Formula  Space group  System  Method  Remark  Result
orthorhombic Ga4LaNaS8  Fddd  -  ML-DFT (r2SCAN)  -  static dielectric constant κ 11.6
monoclinic Mn3NbO6  P2/c  -  ML-r2SCAN+U  -  electron effective mass m* 3.3 mₑ
trigonal In2Mn2Si  P-3m1  neutral Mn vacancy defect (Vac_Mn), Mn-rich  ML-DFT (r2SCAN)  -  formation energy E_f 0.68 eV
film of orthorhombic Ag3Sn(001) on cubic CsPbBr3(100)  -  -  ML-r2SCAN+rVV10 with HSE06 band edges  this method failed a lab check  E_c − E_F at the interface 0.42 eV
trigonal AsKO8P2  P-3  -  ML-DFT (r2SCAN)  -  valence-band hole effective mass 3.4 mₑ
ScNiGa2 on CdZnTe2(110)  -  -  ML-r2SCAN with HSE06 band edges  this method failed a lab check  E_c − E_F at the interface 0.37 eV
cubic Ga2Ge2O7  Fd-3m  -  ML-DD-r2SCANH  -  predicted electronic band gap 4.82 eV
Fd-3m TiW(111) [bcc (111)] on P21/m PbTi3O7(101)  -  -  ML-r2SCAN+rVV10  this method failed a lab check  separation work 2.92 J/m²